Calculated results with some random noise added

Task: estimate the approximate DFT-HSE06 result for the (N$_\text{i}$–Sn$_\text{Hf}$) defect complex in monoclinic HfO$_2$ (remark: N_i can rearrange into a lower defect).
Answer: binding energy E$_b$ for Sn$_\text{Hf}$ (q = 0) + N$_\text{i}$ (q = -1) -> (Sn$_\text{Hf}$-N$_\text{i}$) (q = -1) (positive if bound) 0.18 eV

Q: What does approximate DFT-HSE06 give for the (Mg$_\text{Si}$–Al$_\text{Si}$) defect complex in 4H-SiC?
A: The binding energy E$_b$ for E$_F$ = E$_v$ + E$_g$/2 (positive if bound) is -0.22 eV.